# Values estimated by a neural network for known or invented materials (not simulated directly)

We ran ML-r2SCAN+U on Al3 Mn1 O16 P4 [Pc] and found that its shear modulus of elasticity is 56 GPa.
We ran ML-r²SCAN on Nb solute in hcp Co at 600 K and found that its free energy of solute segregation to grain boundaries is -0.49 eV.
When CaK5Ni6 [Immm] is calculated with ML-r²SCAN, the plasma frequency ω$_p$ is 2.35 eV.
When Cu9 La1 Zn2 [I4$_1$/amd] is calculated with ML-r²SCAN, the ΔH$_f$ is -0.14 eV/atom.
When the (100) face of ordered Hf$_{0.5}$Zr$_{4.5}$Al [Amm2] is calculated with an ML model of the study of adsorption in HSE06 (starting from r2SCAN's structures), the HSE06 adsorption energy of OH is -2.54 eV.
When MgMoO$_4$·H$_2$O [P$\bar{1}$] is calculated with ML-HSE06, the electronic part of the relative permittivity (ε$_{el}$) is 2.77.
When Ba5 In4 S7 Te4 [Imm2] is calculated with ML-r2SCAN and r2SCAN+rVV10, the electronic part of the relative permittivity (ε$_{el}$) is 5.88.
We ran ML-r2SCAN with HSE06 band edges on Zr substituting for Cs (ZrCs) in Cs1 F2 H1 [I4/mcm] (at the defect's most favorable μ limit) (remark: further charges may be stable) and found that its ΔH$_f$ (E$_F$ = E$_{VBM}$ + E$_g$/2) is 2.21 eV.
We ran ML-r²SCAN on In1 Ir1 Mg1 [Fddd] and found that its bulk modulus B$_0$ is 110 GPa.
We ran ML-HSE06 on Bi1 In2 O6 Sr1 [P222$_1$] and found that its electronic part of the relative permittivity (ε$_{el}$) is 4.90.
When CaH3 [Pm-3n] is calculated with ML-r²SCAN, the shear modulus of elasticity is 32.3 GPa.
We ran ML-r2SCAN with HSE06's shift on glassy Al$_{23.3}$K$_{18.6}$Si$_{4.7}$O$_{53.5}$ (remark: a learned potential made the glass; this method failed a lab check) and found that its predicted optical band gap E$_g$ from the Tauc plot is 5.00 eV.
We ran ML-r²SCAN on amorphous Si57B26Ba17 oxide (remark: a learned potential made the glass) and found that its low-frequency dielectric constant is 5.95.
We ran ML-HSE06 + SOC on Al0.125Ga0.875P/AlAs0.3125P0.6875 on Al0.5Ga0.5P(001) (remark: this method failed a lab check) and found that its band offset CBM(AlAs$_{0.3125}$P$_{0.6875}$) − CBM(Al$_{0.125}$Ga$_{0.875}$P) is -0.50 eV.
When the (001) surface of GaNbO4 [C2/m] (from the bulk band edges) is calculated with ML-r2SCAN+U, the valence band maximum below the vacuum level is 7.41 eV.
We ran ML-r2SCAN+rVV10 with HSE06 band edges on Pm-3m FeCo(110) on P63mc ZnSe(11-20) (remark: this method failed a lab check) and found that its Φ$_{Bn}$ is 0.49 eV.
When a neutral Co vacancy (VCo) in As1 Co1 Th1 [F$\bar{4}$3m] (cobalt-rich environment) is calculated with ML-r²SCAN, the ΔE$_f$ is -0.16 eV.
When B2 Cd2 Nb1 Ni3 [Pm$\bar{3}$m] is calculated with ML-r²SCAN, the average linear thermal expansion coefficient at 300 K is 11.7 ppm/°C.
When Ta$_2$C(0001) (P$\bar{3}$m1) on top of LaNbO$_4$(110) (C2/c) is calculated with ML-r2SCAN+rVV10 with HSE06 band edges (remark: this method failed a lab check), the Φ$_{Bn}$ is 1.13 eV.
When CsBaGdB6O12 [R3] is calculated with ML-r²SCAN, the predicted band gap is 4.86 eV.
We ran ML-r²SCAN on the (010) face of Hf1 O6 Pd2 [Pbcn] and found that its valence band maximum below the vacuum level is 7.01 eV.
We ran ML-r2SCAN+rVV10 with HSE06 band edges on P-3m1 SrMg2Sb2(10-11) on Ia-3 Ho2O3(110) (remark: 4f levels left out) and found that its band offset VBM(SrMg$_2$Sb$_2$) − VBM(Ho$_2$O$_3$) is 3.55 eV.
We ran ML-r²SCAN on Co1 Ir8 La5 Sc5 Zn1 [P$\bar{4}$m2] and found that its predicted band gap is 0.00 eV.
We ran ML-r²SCAN on Co1 P1 S1 [P2$_1$3] and found that its electronic part of the relative permittivity (ε$_{el}$) is 16.6.
We ran ML-r²SCAN on Tl solute in hcp Co at 450 K and found that its free energy of solute segregation to grain boundaries is -0.84 eV.
When glassy Si$_{29.2}$B$_7$Zr$_{2.7}$O$_{34.2}$N$_{26.8}$ is calculated with ML-r2SCAN+rVV10 (remark: a learned potential made the glass), the formation energy is -2.02 eV/atom.
When Mg vacancy hopping in Ir1 Mg1 V2 [P2$_1$/c] (path: the easiest) is calculated with ML-HSE06 on a learned potential's paths, the diffusion barrier is 0.68 eV.
When amorphous S63Y37 oxynitride with 32% N is calculated with ML-r²SCAN (remark: a learned potential made the glass), the predicted band gap E$_g$ including band-tail states is 3.22 eV.
We ran ML-r2SCAN+rVV10 on WSSe monolayer (Se side down)/Ta(110) and found that its W$_{ad}$ (unrelaxed) is 1.40 J/m^2.
We ran ML-HSE06 on Se1 Si1 Te1 [P$\bar{1}$] and found that its predicted band gap is 1.99 eV.
We ran ML-r²SCAN on a single P ↔ H site swap in CH$_5$O$_3$P [P2$_1$/c] (charge: 0) and found that its ΔE for site exchange of a nearby atom pair is 3.44 eV.
When the dilute limit of Zr doping in Ru [P6$_3$/mmc] is calculated with ML-r²SCAN, the heat of solution with respect to the pure elemental solute is -0.27 eV.